Task: estimate the ML-r²SCAN result for tetragonal BaIr₄Ag₆ (I4̄2m, no. 121).
Answer: absorption of a small sphere in water (700 to 1350 nm) 5.0 μm²/μm³

Task: estimate the ML-r2SCAN+rVV10 result for Ba2RhGe (R3m).
Answer: absorption of a small sphere in water (700 to 1350 nm) 8.0 μm²/μm³

Task: estimate the ML-r²SCAN result for Sc3Cd3Si5Pt6 (P1).
Answer: absorption of a small sphere in water (700 to 1350 nm) 5.0 μm²/μm³

Task: estimate the ML-r2SCAN+rVV10 result for rhombohedral Sc₈Bi₄AsTe₃ (R3̄m, no. 166).
Answer: absorption of a small sphere in water (700 to 1350 nm) 7.1 μm²/μm³

Task: estimate the ML-r²SCAN result for ZrPdNi6 (P4/mmm).
Answer: absorption of a small sphere in water (700 to 1350 nm) 3.7 μm²/μm³

Q: What does ML-r²SCAN give for monoclinic CoRuP₂ (P2₁/m, no. 11)?
A: The absorption of a small sphere in water (700 to 1350 nm) is 4.2 μm²/μm³.

Q: What does ML-r²SCAN give for tetragonal La₂CaAg₄Sn₃ (P4̄m2, no. 115)?
A: The absorption of a small sphere in water (700 to 1350 nm) is 6.1 μm²/μm³.

Q: What does ML-r²SCAN give for RuPdAuIn (P63/mcm)?
A: The absorption of a small sphere in water (700 to 1350 nm) is 4.7 μm²/μm³.